Surrogate-model predictions

## CuAu-type In0.5Ga0.5As, Be-Sr pair (Be_{In}–Sr_{Ga}), chemically ordered alloy
surrogate DFT-HSE06 results
remark: shallow levels aren't counted
(-1/0) level relative to the valence band maximum: 0.15 eV

## 4H-SiC (space group P63mc), Nb on Si's site next to Ti on C's site
ML-predicted DFT-HSE06 results
remark: shallow levels aren't counted
(+1/+2) level relative to the valence band maximum: 0.45 eV

## β-gallium sesquioxide (space group C2/m), Be-Mo pair (Be_{Ga}–Mo_{Ga})
ML-DFT-HSE06 results
remark: shallow levels aren't counted
(-1/0) level relative to the valence band maximum: 3.6 eV

## hexagonal La2O3 (space group P-3m1), Ge on La's site next to W on La's site
ML-predicted DFT-HSE06 results
remark: shallow levels aren't counted
(-6/-4) level relative to the valence band maximum: 5.18 eV

## monoclinic HfO2 (space group P21/c), Mo on Hf's site next to P on O's site
ML-estimated DFT-HSE06 results
remark: shallow levels aren't counted
(-1/0) level relative to the valence band maximum: 3.66 eV

## aluminium nitride (AlN), C-Na pair (C_{N}–Na_{Al})
estimated DFT-HSE06 results
remark: shallow levels aren't counted
(-1/+2) level relative to the valence band maximum: 1.65 eV

## 2H-moly disulfide (space group P63/mmc), Ba-H pair (Ba_{Mo}–H_{i})
ML-predicted DFT-HSE06 results
remark: shallow levels aren't counted
(0/+1) level relative to the valence band maximum: 0.13 eV

## monoclinic ZrO2 (space group P21/c), Ta on Zr's site next to interstitial Cl
ML-estimated DFT-HSE06 results
remark: shallow levels aren't counted
(+2/+3) level relative to the valence band maximum: 0.31 eV

## ordered Hf0.5Zr0.5O2 (space group Pc), vacancy-N pair (Vac_{Hf}–N_{i}), chemically ordered alloy
ML-DFT-HSE06 results
remark: shallow levels aren't counted
(-3/-2) level relative to the valence band maximum: 3.22 eV

## cubic boron monoarsenide (space group F-43m), S-Cu pair (S_{As}–Cu_{i})
ML-predicted DFT-HSE06 results
remark: shallow levels aren't counted
(0/+2) level relative to the valence band maximum: 0.83 eV

## zinc blende ZnS, Al-Fe pair (Al_{Zn}–Fe_{i})
ML-DFT-HSE06 results
remark: shallow levels aren't counted
(+1/+2) level relative to the valence band maximum: 1.61 eV

## wurtzite beryllium monoxide, Hf-Si pair (Hf_{Be}–Si_{Be})
ML-estimated DFT-HSE06 results
remark: shallow levels aren't counted
(+2/+4) level relative to the valence band maximum: 4.61 eV

## rutile tin(IV) oxide, F-P pair (F_{O}–P_{O})
ML-DFT-HSE06 results
remark: shallow levels aren't counted
(+1/+2) level relative to the valence band maximum: 1.58 eV

## zinc telluride (ZnTe), F-S pair (F_{Te}–S_{Te})
ML-DFT-HSE06 results
remark: shallow levels aren't counted
(-1/+1) level relative to the valence band maximum: 1.55 eV

## Si2N2O (space group Cmc21), Li on Si's site next to interstitial Cl
ML-estimated DFT-HSE06 results
remark: shallow levels aren't counted
(-2/-1) level relative to the valence band maximum: 2.56 eV

## zinc blende Si0.5Ge0.5, F-Li pair (F_{Si}–Li_{i}), chemically ordered alloy
surrogate DFT-HSE06 results
remark: shallow levels aren't counted
(-2/-1) level relative to the valence band maximum: 1.1 eV